Estimates, from a fitted model

For each compound: ML-estimated atomic volume [Å^3]; ML-estimated linear thermal expansion coefficient [10⁻⁶/K]; ML-estimated thermal conductivity [W m⁻¹ K⁻¹]; ML-estimated incompressibility [gigapascals]
In2P4O13, 13.03 8.5 5.1 60
KB₃H₁₂C₂, 9.70 34.6 2.6 13
Ge₂Hg₆O₇, 17.14 17.7 1.4 58
Cs₂NiO₂, 26.6 25.9 1.3 23
Na₆MgS₄, 22.2 26.5 2.8 34
MgFeGe, 15.73 16.8 8.0 90
NaFeSO₄F, 12.14 14.9 2.0 57
As₅Cs₃S₁₈Zr₂, 27.3 19.7 0.8 18
Ca₄InCN₅, 15.36 12.1 3.1 80
monoclinic CsO₂Zn (space group C2/m), 18.86 18.6 2.1 53
Zn9Ga3B4 (space group P-62c), 13.37 16.4 34 100
NaZnMoClO4 (space group P21/m), 16.53 18.7 1.9 37
Ti₅Pt₂₄, 15.00 9.3 26 250
Mn₂H₈Se₁₆I₂O₂, 22.2 21.2 1.0 17
monoclinic H₂₈PbBr₄N₂O₁₀ (space group P2₁/c), 10.92 28.6 1.0 18
NaH6ClO7, 9.88 36.9 1.2 23